## bilayer Cu2Bi2S5
ML-r2SCAN+rVV10 results
remark: this method failed a lab check
work of separation: 0.410 J/m²

## Si72N28 glass (density 2.268 g/cm³)
ML-r2SCAN+rVV10 results
remark: a learned potential made the glass
formation energy: -0.28 eV/atom

## tetragonal Hf3Si2(110) on a tetragonal CdZnTe2(001) [zincblende (100)] substrate
ML-r2SCAN+rVV10 with HSE06 band edges results
remark: this method failed a lab check
electron barrier: 0.67 eV

## Pb2BaO5 (space group Cm)
ML-hybrid DFT (HSE06) results
predicted band gap: 1.32 eV

## SnS2 monolayer on a Zn(10-10) electrode
ML-r2SCAN+rVV10 results
unrelaxed work of separation: 0.54 J/m²

## As3CrP6Te2O24 (space group P1)
ML-hybrid DFT (HSE06) results
predicted band gap: 3.00 eV

## rutile-type IrO2(101)/CoAl(110) interface
ML-r2SCAN+rVV10 results
remark: this method failed a lab check
work of separation: 3.34 J/m²

## LaLiS2 (space group R-3m), neutral sulfur vacancy, S-rich
ML-r2SCAN+rVV10 results
formation energy: 4.76 eV

## SrCa2CdO4 (space group R-3m), (01-18) surface
ML-DFT (r2SCAN) results
ionization energy: 4.23 eV

## scheelite-type HfGeO4(112)/Cu(001) interface
ML-r2SCAN+rVV10 with HSE06 band edges results
electron barrier: 2.85 eV

## Al6RbCsO4N4 (space group C222)
ML-r2SCAN+rVV10 results
shear modulus: 63 GPa

## Fm-3m NiSi2(111) on Fd-3m Ge(111), fit 2
ML-r2SCAN+rVV10 with HSE06 band edges results
remark: this method failed a lab check
electron barrier: 0.66 eV

## BaTiO3/La0.5Bi0.5ScO3 on KTaO3(001)
an ML model of a dielectric-dependent hybrid + SOC results
remark: this method failed a lab check
hole barrier from the first layer into the second: -0.69 eV

## stannic oxide (SnO2) (space group C2/m), tin vacancy
ML-r2SCAN with HSE06 band edges results
remark: further charges may be stable
transition level above valence band (0/-1): 2.13 eV

## GaIn3O6 (space group R-3), chlorine atom occupying an oxygen lattice site, in the growth that favours it most
ML-r2SCAN with HSE06 band edges results
remark: further charges may be stable
formation energy with Fermi level in mid gap: 0.28 eV

## Th3La5N8 (space group R-3m), (21-31) slab
ML-RPBE results
adsorption energy of OH by RPBE: -1.74 eV